In place of calculations or measurements, all entries below give a machine-learned model's estimate of what the named method would yield. Some random noise has been added.

Next is the Ni(i)-C(i) complex in C (Fd-3m), where ML-predicted HSE06 puts the binding energy (positive if they attract) (between neutral defects) at about 5.0 eV.
Estimated binding energy (positive if they attract) (between neutral defects) for the O–Ag complex (O_S–Ag_i) in 2H-MoS2 (ML-predicted HSE06): 1.07 eV.
For a system consisting of N occupying one S site and substitutional N on the S site side by side in single-layer molybdenum disulfide (remark: all defects neutral), the ML-predicted HSE06 defect-pair binding energy is 0.86 eV.
Density functional theory with ML-predicted HSE06 puts the pair binding energy (energy cost of separating the pair) for neutral pair from neutral constituents for the F_{Sb}–Cr_{Ga} complex in GaSb at 0.63 eV.
Applied to the Nb-F pair (Nb$_{Hf}$–F$_{i}$) in zircon-type hafnium silicate, ML-predicted HSE06 gives the complex binding energy (energy released on pairing) for neutral defects as about 5.3 eV.
With exchange and correlation described by ML-predicted HSE06, the complex binding energy for neutral pair from neutral constituents (> 0 is attractive) for a Ga substitutional on Y adjacent to an Au substitutional on Y in cubic O3Y2 (Ia-3) is 0.7 eV.
Estimated binding energy (positive if they attract) (between neutral defects) for the nitrogen–niobium complex (N_i–Nb_i) in zinc-blende ZnS (ML-predicted HSE06): about 5.3 eV.
The ML-predicted HSE06 data give the complex binding energy (positive means attraction) for neutral defects for the $\mathrm{P_{As}}$-$\mathrm{Sn_{Ga}}$ complex in GaAs as about 0.15 eV.
The ML-predicted HSE06 result for the binding energy (positive if they attract) (between neutral defects) of the vacancy-Cu pair (V_Ga–Cu_Ga) in wurtzite GaN is about 0.74 eV.
For a vacancy of S next to Ta on Zn's site in zinc-blende ZnS (F-43m), ML-predicted HSE06 gives the binding energy (positive if they attract) (between neutral defects) as 1.66 eV.
Based on ML-predicted HSE06, the pairing energy for neutral defects (isolated defects minus complex) for a defect pair of substitutional Si on the Te site and substitutional Pd on the Cd site (Si_{Te}–Pd_{Cd}) in cadmium telluride is estimated at 1.74 eV.
In ML-predicted HSE06, the E_bind (energy released on pairing) for neutral defects associated with the complex formed by an O vacancy defect and N replacing O (Vac_O–N_O) in zirconium(IV) silicate (ZrSiO4) (I41/amd, no. 141) is 2.5 eV.
With ML-predicted HSE06, the binding energy (positive if they attract) (between neutral defects) for a nearest-neighbor H_{i}–Si_{O} pair in θ-Al2O3 (C2/m, #12) is about 2.1 eV.
For a system consisting of N on O's site next to interstitial H in rutile SnO2 (P42/mnm), the ML-predicted HSE06 binding energy (positive if they attract) (between neutral defects) is 3.3 eV.
The table lists the ML-predicted HSE06 binding energy E_b (neutral defects, positive if bound) for a defect pair of a S interstitial and Bi replacing Zn in zinc-blende ZnS (F-43m, cubic) as 2.82 eV.
